Surrogate-model predictions

* 3C-SiC, P on Si's site next to a vacancy of C: surrogate HSE06 association energy for P_Si(+1) + v_C(0) → P_Si–v_C(+1) 1.05 eV
* monoclinic HfO2, interstitial Cr next to interstitial F: ML-predicted HSE06 (remark: shallow levels aren't counted) transition level above valence band (+3/+2) 1.16 eV